Calculated results with some random noise added

## monoclinic HfO2, Ti substituting for Hf and one O atom in an interstitial position side by side
approximate HSE06 results
transition level above valence band (0/-2): 2.37 eV

## β-Ga2O3 (space group C2/m), Sn on Ga's site next to Zr on Ga's site
approximate HSE06 results
remark: at or just beyond a band edge in HSE06
energy of the +2/0 transition above the valence band top: 4.08 eV

## wurtzite GaN (space group P63mc), interstitial F atom directly beside Zn at a site normally held by Ga
approximate HSE06 results
remark: Zn_Ga–F_i can rearrange into a lower defect; F_i can rearrange into a lower defect
binding energy (Fermi level at the conduction band's bottom): -0.51 eV